At the ML-r²SCAN level, Pr3Cd3Hg2Sb3PbO7 (P4/nmm) (remark: without LO-TO splitting) shows a highest optical phonon frequency at Γ of 511 cm⁻¹.
At the ML-r²SCAN level, the hafnium niobium zinc oxide HfNb3ZnO5 (Fd-3m) (remark: without LO-TO splitting) shows a highest optical phonon frequency at Γ of 669 cm⁻¹.
At the ML-r2SCAN+rVV10 level, Cu10Ga8Sc3Te8S12 (P4/nmm) (remark: without LO-TO splitting) shows a highest optical phonon frequency at Γ of 375 cm⁻¹.
According to ML-r2SCANh, C9H8N2O2S (P21) (remark: without LO-TO splitting) has a highest optical phonon frequency at Γ of 3272 cm⁻¹.
At the ML-HSE level, PaNb3O6 (R-3) (remark: without LO-TO splitting) shows a highest optical phonon frequency at Γ of 722 cm⁻¹.
At the ML-r²SCAN level, Mg9Zn6Se10O5 (P-1) (remark: without LO-TO splitting) shows a highest optical phonon frequency at Γ of 585 cm⁻¹.
According to ML-r2SCAN+rVV10, the copper bismuth phosphide Cu4BiP3 (P-43m) (remark: without LO-TO splitting) has a highest optical phonon frequency at Γ of 338 cm⁻¹.
At the ML-r2SCAN+U level, the nickel scandium gallium oxide NiScGaO4 (Imma) (remark: without LO-TO splitting) shows a highest optical phonon frequency at Γ of 697 cm⁻¹.